# Predictions of a model fitted to DFT for known or invented materials

When LaGaO3/AgTa0.25Nb0.75O3 on LaGaO3(001) is calculated with an ML model of a dielectric-dependent hybrid+SOC (remark: this method failed a lab check), the barrier height for holes going from LaGaO3 to AgTa0.25Nb0.75O3 is -0.97 eV.
When MgV2Zn4W3O17 (Cm) is calculated with ML-HSE, the estimated band gap is 2.62 eV.
When TiCrN2 (P4/mmm) is calculated with ML-r2SCAN, quasi-harmonic to first order, the r2SCAN-calculated average linear thermal expansivity at T = 300 K is 6.9 ppm/°C.
When Y3Si4Ni6Pd6 (P1, no. 1) is calculated with ML-r²SCAN, the bulk modulus is 155 GPa.
When amorphous Ti44La35Bi21 oxide is calculated with ML-r²SCAN (remark: a learned potential made the glass), the static k value is 25.9.
When W49Nb13B38 glass is calculated with ML-r²SCAN (remark: a learned potential made the glass), the energy of formation from the elements is -0.03 eV per atom.
When Sn2Cu3Mg2 (Imm2, no. 44) is calculated with ML-r²SCAN, the G-modulus is 38.9 GPa.
We ran ML-HSE on Pb9Bi8Ca3O24 (P-1, no. 2) and found that its ε_inf is 5.07.